This document contains no calculations or measurements, only machine-learned estimates of what each named method would give. Some random noise has been added.

We report the estimated HSE06 Eb (positive if bound) for neutral pair from neutral constituents for the Ru_{W}-F_{i} associate in tungstenite (WS2) (P6_3/mmc, No. 194) as 0.7 eV.
If estimated r2SCAN is used for a substitutional Te atom at the junction of HfRh and Si(111) (remark: an idealized interface), the resulting interfacial segregation energy (energy at the preferred interface site, taking the semiconductor interior as zero) is about -1.6 eV.
Using estimated r2SCAN, we find that the dopant segregation energy (best interface site relative to the semiconductor interior, negative if the interface is preferred) for one Nb atom in an interstitial position at the interface of Ni$_{3}$Sn$_{4}$ on Si(111) (remark: an idealized interface) is -1.54 eV.
In the case of a vacancy of Zn next to interstitial Ti in ZnTe (F-43m), the binding energy Eb (isolated defects minus complex) for neutral pair from neutral constituents from estimated HSE06 is about 3.95 eV.
Modelling niobium substituting for cadmium adjacent to phosphorus substituting for cadmium (Nb_{Cd}–P_{Cd}) in zinc blende CdTe (F-43m, No. 216) with estimated HSE06, one finds that the binding energy (positive if they attract) (between neutral defects) is 0.9 eV.
For reference, the estimated HSE06 binding energy of the complex (positive if bound) for neutral pair from neutral constituents for an Ag interstitial defect next to a Bi-for-Sb substitution (Ag_i–Bi_Sb) in GaSb is 0.4 eV.
Based on estimated r2SCAN, the segregation energy (dopant energy at the best interface site minus that inside the semiconductor) for the Cr$_{3}$Ga/Si(001) interface with S substituting for Si (remark: an idealized interface) is estimated at -1.97 eV.
For reference, the estimated HSE06 interstitial binding energy (relative to the existing neutral cluster and a distant neutral interstitial, positive if bound) for a vacancy decorated with three Al on adjacent substitutional sites in Si (elemental silicon) after capturing an extra Pd atom between lattice sites is 2.4 eV.
Question: For an extra Hf atom between lattice sites at the buried interface of Ag-covered SiGe(001) (remark: an idealized interface), what is the interface segregation energy (referenced to the dopant inside the semiconductor, negative if the best interface site attracts it) in estimated r2SCAN? Answer: -2.1 eV.
If estimated HSE06 is used for the dopant-decorated vacancy Ga2InV in germanium (Ge), the resulting total binding energy (fully separated minus clustered, neutral charge states throughout) is 2.7 eV.
Within the estimated HSE06 approximation, the binding energy (positive if they attract) (between neutral defects) for interstitial H next to interstitial Ta in h-BN (P63/mmc) takes the value about 3.2 eV.
